These calculated values have been blurred a little, so none is exact.

Density functional theory with approximate HSE06 puts the complex binding energy (energy cost of separating the pair) for neutral pair from neutral constituents for the V_Sb–Si_Sb complex in gallium antimonide (remark: Si_Sb–v_Sb can rearrange into a lower defect; v_Sb can rearrange into a lower defect) at 0.98 eV.
This section concerns Ga on Si's site next to interstitial Fe in diamond cubic Si (Fd-3m), whose complex binding energy (energy cost of separating the pair) for neutral pair from neutral constituents in approximate HSE06 is about 1.17 eV.
In this work, the complex binding energy (energy cost of separating the pair) for neutral pair from neutral constituents for the Mn_Ga–Ca_Ga complex in gallium(III) nitride at the approximate HSE06 level is about 1.4 eV.
For Al on Zn's site next to Na on Zn's site in wurtzite ZnO (P63mc) (remark: a level of Na_Zn may be missing), the approximate HSE06 complex binding energy (energy cost of separating the pair) for neutral pair from neutral constituents is 3.42 eV.
Applied to the W_In–Al_In complex in cubic indium(III) oxide, approximate HSE06 gives the complex binding energy (energy cost of separating the pair) for neutral pair from neutral constituents as -0.1 eV.
The complex binding energy (energy cost of separating the pair) for neutral pair from neutral constituents obtained with approximate HSE06 for Hf on Si's site next to a vacancy of N in beta-Si3N4 (P63/m) is about 2.44 eV.
For P on Si's site next to Si on Hf's site in HfSiO4 (I41/amd), we find the approximate HSE06 complex binding energy (energy cost of separating the pair) for neutral pair from neutral constituents to be 2.32 eV.
Entry for the O_C–Be_C complex in carbon (Fd-3m): approximate HSE06 complex binding energy (energy cost of separating the pair) for neutral pair from neutral constituents = about 6.3 eV.
For the H_i–Li_Al complex in aluminum nitride, the approximate HSE06 complex binding energy (energy cost of separating the pair) for neutral pair from neutral constituents is about 4.71 eV.
Turning to Sb on Si's site next to Sn on Si's site in diamond cubic Si (Fd-3m), the approximate HSE06 complex binding energy (energy cost of separating the pair) for neutral pair from neutral constituents amounts to about -0.3 eV.
For a system consisting of the V_O–Nb_Ti complex in tetragonal STO (remark: sensitive to the host's soft mode; the perfect host can distort, which the reference lacks), the approximate HSE06 complex binding energy (energy cost of separating the pair) for neutral pair from neutral constituents is about -1.4 eV.
Within the approximate HSE06 approximation, the complex binding energy (energy cost of separating the pair) for neutral pair from neutral constituents for the Cd_Ga–Be_Ga complex in gallium(III) nitride takes the value about 0.7 eV.
The table lists the approximate HSE06 complex binding energy (energy cost of separating the pair) for neutral pair from neutral constituents for Be on B's site next to Be on B's site in h-BN (P63/mmc) as 0.42 eV.
The approximate HSE06 number for the complex binding energy (energy cost of separating the pair) for neutral pair from neutral constituents of the V_N–C_Si complex in β-silicon nitride (remark: C_Si–v_N can rearrange into a lower defect) is 2.74 eV.
The approximate HSE06 prediction for the complex binding energy (energy cost of separating the pair) for neutral pair from neutral constituents of the Ti_Mg–N_O complex in magnesia is 4.18 eV.
We report the approximate HSE06 complex binding energy (energy cost of separating the pair) for neutral pair from neutral constituents for the Si_Zn–Ga_Zn complex in zinc(II) oxide as about -1.51 eV.
